Approximate values from a learned model for real and hypothetical materials

Q: What does ML-r2SCAN meta-GGA give for the Ru(Zn) alloy at 600 K?
A: The free energy of segregation to grain boundaries is -0.47 eV.

Task: estimate the ML-r2SCAN meta-GGA result for C in Al at 900 K.
Answer: free energy of segregation to grain boundaries -0.45 eV

Q: What does ML-r2SCAN meta-GGA give for Sc in Ru at 850 K?
A: The free energy of segregation to grain boundaries is -0.54 eV.

Q: What does ML-r2SCAN meta-GGA give for the Pt(Ti) alloy at 600 K?
A: The free energy of segregation to grain boundaries is 0.02 eV.

Q: What does ML-r2SCAN meta-GGA give for the Ag(Ga) alloy at 600 K?
A: The free energy of segregation to grain boundaries is -0.19 eV.

Q: What does ML-r2SCAN meta-GGA give for the Mo(Sn) alloy at 450 K?
A: The free energy of segregation to grain boundaries is -0.95 eV.

Q: What does ML-r2SCAN meta-GGA give for F in Cu at 700 K?
A: The free energy of segregation to grain boundaries is -0.92 eV.

Task: estimate the ML-r2SCAN meta-GGA result for Al in Au at 500 K.
Answer: free energy of segregation to grain boundaries -0.29 eV